Estimated by a model fitted to DFT

With estimated HSE06, we obtain for the B_Hf-Ti_Hf complex in monoclinic HfO2 a binding energy (positive if they attract) (B_Hf(-1) + Ti_Hf(-1) → B_Hf–Ti_Hf(-2)) of 0.1 eV.